* LuPO4 [Cmcm], temperature: 300: ML-r2SCAN meta-GGA r2SCAN-BTE orientationally averaged lattice thermal conductivity at 300 K in the isotopically pure limit 9.7 W/mK
* Li7BiS2 [C2], temperature: 300: ML-r2SCAN+rVV10 r2SCAN-BTE orientationally averaged lattice thermal conductivity at 300 K in the isotopically pure limit 1.71 W/mK
* Pt2ZrO6 [P42/mnm], temperature: 300: ML-r2SCAN meta-GGA r2SCAN-BTE orientationally averaged lattice thermal conductivity at 300 K in the isotopically pure limit 23.1 W/mK
* K4PtSn9 [I4mm]: ML-r2SCAN meta-GGA r2SCAN-BTE orientationally averaged lattice thermal conductivity at 300 K in the isotopically pure limit 0.35 W/mK
* KMgZrF7 [P21/c]: ML-r2SCAN meta-GGA r2SCAN-BTE orientationally averaged lattice thermal conductivity at 300 K in the isotopically pure limit 1.27 W/mK
* CaZn2P2 [Pnma], temperature: 300: ML-r2SCAN+rVV10 r2SCAN-BTE orientationally averaged lattice thermal conductivity at 300 K in the isotopically pure limit 3.09 W/mK
* Na3InP2 [P21/c], temperature: 300: ML-r2SCAN meta-GGA r2SCAN-BTE orientationally averaged lattice thermal conductivity at 300 K in the isotopically pure limit 0.90 W/mK
* SrCaLa8Ti6O26 [C2/c]: ML-r2SCAN meta-GGA r2SCAN-BTE orientationally averaged lattice thermal conductivity at 300 K in the isotopically pure limit 2.08 W/mK
* YO2 [P63mc], at a temperature of 300 K: ML-r2SCAN+U+rVV10 isotopically pure lattice thermal conductivity 15.6 W/mK
* Na2LuYFe2H12 [P4/mmm], temperature: 300: ML-r2SCAN meta-GGA r2SCAN-BTE orientationally averaged lattice thermal conductivity at 300 K in the isotopically pure limit 6.2 W/mK
* CuMg2BSe4 [I-42m], temperature: 300: ML-r2SCAN+rVV10 r2SCAN-BTE orientationally averaged lattice thermal conductivity at 300 K in the isotopically pure limit 4.7 W/mK
* Sr2Si3O8 [C2], temperature: 300: ML-r2SCAN meta-GGA r2SCAN-BTE orientationally averaged lattice thermal conductivity at 300 K in the isotopically pure limit 1.91 W/mK
* Na2SnAs2S6 [P-3], at a temperature of 300 K: ML-r2SCAN+rVV10 isotopically pure lattice thermal conductivity 1.73 W/mK
* KGaB26As27P3 [C2]: ML-r2SCAN+rVV10 r2SCAN-BTE orientationally averaged lattice thermal conductivity at 300 K in the isotopically pure limit 23.9 W/mK
* RbV2MoO8 [P-1], at 300 K: ML-r2SCAN+U isotopically pure lattice thermal conductivity 1.63 W/mK
* BaIn2Te4 [I-4], at a temperature of 300 K: ML-r2SCAN+rVV10 isotopically pure lattice thermal conductivity 0.82 W/mK